Rough figures, taken from calculations and perturbed at random.

The short answer is that the approximate r²SCAN+rVV10 with HSE06 band edges conduction offset (film less substrate) for Pnma GdGaO3(100) on Ia-3 Ho2O3(110) (remark: 4f levels left out) is about -0.60 eV.
Approximate r²SCAN+rVV10 with HSE06 band edges puts the conduction offset (film less substrate) for Mg2Si(110) on top of CaZrO3(100) at -0.3 eV.
Within approximate r²SCAN+rVV10 with HSE06 band edges, the conduction offset (film less substrate) for Cs2PaF7(001) on top of cubic C(100) comes to -2.91 eV.
When P(010) on top of MgTiO3(0001) is treated with approximate r²SCAN+rVV10 with HSE06 band edges, the conduction offset (film less substrate) is -3.47 eV.
For Bi2Se3O10(100) on top of HoN(100) (remark: 4f levels left out), approximate r²SCAN+rVV10 with HSE06 band edges gives the conduction offset (film less substrate) as 1.46 eV.
In this work, the conduction offset (film less substrate) for CuInO2(01-12) on top of ScN(100) at the approximate r²SCAN+rVV10 with HSE06 band edges level is -0.13 eV.
Estimated conduction offset (film less substrate) for MgO(100) on top of ErNiSb(100) (remark: 4f levels left out) (approximate r²SCAN+rVV10 with HSE06 band edges): 2.32 eV.
This section concerns P-1 Fe3Al2Si3(001) on R-3 ZnPdF6(12-32), whose conduction offset (film less substrate) in approximate r²SCAN+rVV10 with HSE06 band edges is -0.17 eV.
We report the approximate r²SCAN+rVV10 with HSE06 band edges conduction offset (film less substrate) for Ag2SO4(001) on top of AuBr(001) as about 0.22 eV.
The approximate r²SCAN+rVV10 with HSE06 band edges number for the conduction offset (film less substrate) of tetragonal GeO2(100) on top of Si2CN4(100) is about -4.15 eV.
